| Formula | Space group | Case | Functional | Remark | Result |
|---|---|---|---|---|---|
| Cu₂HgGeTe₂Se₂ | P1 | - | ML-r²SCAN | without LO-TO splitting | highest phonon wavenumber at q = 0 (without LO–TO splitting) 241 cm⁻¹ |
| TlAl(BO₃)₂ | I-4 | - | ML-r²SCAN | - | r2SCAN electronic dielectric constant 3.6 |
| In0.625Al0.25Ga0.125As/Al0.0625Ga0.9375As0.75Sb0.25 on GaAs(001) | - | - | ML-HSE06+SOC | this method failed a lab check | band offset CBM(Al₀.₀₆₂₅Ga₀.₉₃₇₅As₀.₇₅Sb₀.₂₅) − CBM(In₀.₆₂₅Al₀.₂₅Ga₀.₁₂₅As) 0.3 eV |
| PaTl₂InMo₁₀S₃₆ | Pc | - | ML-r2SCAN+rVV10 | without LO-TO splitting | highest phonon wavenumber at q = 0 (without LO–TO splitting) 547 cm⁻¹ |
| PbSn7 | P-43m | (221) surface | ML-LDA | - | work function Φ 4.4 eV |
| CdSe(10-10) covered by ZrVSi | - | - | ML-r²SCAN | - | γ_int -0.1 J m-2 |
| Ca₂TaO₂(AsO₄) | P-1 | nickel at the tantalum position (Ni_{Ta}) | ML-r2SCAN with HSE06 band edges | further charges may be stable | (+1/0) thermodynamic transition level above the valence band edge 0.7 eV |
| barium metasilicate | P4mm | (103) facet, from the bulk band edges | ML-r²SCAN | - | ionization potential (IP) 5.2 eV |
| CuZnSe2 | I-42d | neutral Cu vacancy, Cu-rich | ML-r²SCAN | - | formation energy 1.6 eV |
| NaTl₂Sc₃F₁₂ | R-3m | - | ML-HSE | - | estimated band-gap energy 6.6 eV |
| Nb₂CS₂/monolayer PtS₂ junction | - | - | ML-r2SCAN+rVV10 | - | unrelaxed work of separation W_sep 0.3 J m-2 |
| Sn₂S₃(101) [Pnma] with a SrGd₂O₄(001) [Pnma] overlayer | - | - | ML-r2SCAN+rVV10 with HSE06 band edges | 4f levels left out | band offset VBM(SrGd₂O₄) − VBM(Sn₂S₃) -1.8 eV |